Rough figures, taken from calculations and perturbed at random

monoclinic HfO2 (space group P21/c), La on Hf's site next to Zr on Hf's site; approximate DFT-HSE06 (remark: the host may rearrange around La_Hf(+1)); binding energy (positive if they attract) (La_Hf(+1) + Zr_Hf(0) → La_Hf–Zr_Hf(+1)): -0.17 eV
tetragonal SrTiO3, vacancy-assisted diffusion of substitutional S on O sites, 2+ charge state; approximate DFT-r2SCAN; migration barrier (in all three dimensions): 1.17 eV